Properties predicted by machine learning for materials that may not exist (not first-principles results):

Task: estimate the ML-r²SCAN result for CeNiLi (space group Pnma, no. 62).
Answer: absorption of a small sphere in water (400 to 700 nm) 15.5 μm²/μm³

Task: estimate the ML-r²SCAN result for HfCe3In2C2 (space group P3m1).
Answer: absorption of a small sphere in water (400 to 700 nm) 17.9 μm²/μm³

Q: What does ML-r²SCAN+rVV10 give for Sr5As4Te (space group P4/mmm, no. 123)?
A: The absorption of a small sphere in water (400 to 700 nm) is 16.3 μm²/μm³.

Task: estimate the ML-r²SCAN result for Mg2Fe3In2 (space group C2/m).
Answer: absorption of a small sphere in water (400 to 700 nm) 14.6 μm²/μm³

Task: estimate the ML-r²SCAN result for YNbB4 (space group P6/mmm, no. 191).
Answer: absorption of a small sphere in water (400 to 700 nm) 13.9 μm²/μm³

Task: estimate the ML-r²SCAN result for La3RhN4 (space group C2/m, no. 12).
Answer: absorption of a small sphere in water (400 to 700 nm) 11.1 μm²/μm³

Q: What does ML-r²SCAN give for TiRu4Al3 (space group I4/mmm)?
A: The absorption of a small sphere in water (400 to 700 nm) is 11.6 μm²/μm³.

Task: estimate the ML-r²SCAN+rVV10 result for Sr6Co2Ni (space group P-31m, no. 162).
Answer: absorption of a small sphere in water (400 to 700 nm) 33.6 μm²/μm³

Q: What does ML-r²SCAN give for Zn4Cu3Ni3Sb8Au2 (space group P3m1)?
A: The absorption of a small sphere in water (400 to 700 nm) is 14.1 μm²/μm³.

Q: What does ML-r²SCAN give for Mo2Co3Ga (space group Fmmm, no. 69)?
A: The absorption of a small sphere in water (400 to 700 nm) is 8.64 μm²/μm³.

Q: What does ML-r²SCAN give for CuIn2S2 (space group Ibam, no. 72)?
A: The absorption of a small sphere in water (400 to 700 nm) is 9.6 μm²/μm³.

Task: estimate the ML-r²SCAN result for La6GeSb2Se3 (space group Pbam, no. 55).
Answer: absorption of a small sphere in water (400 to 700 nm) 12.6 μm²/μm³